Estimated by a model fitted to DFT

We ran estimated r²SCAN+rVV10 on R-3m NaScO2(10-14) on F-43m SiC(110) and found that its separation work is 1.95 J m-2.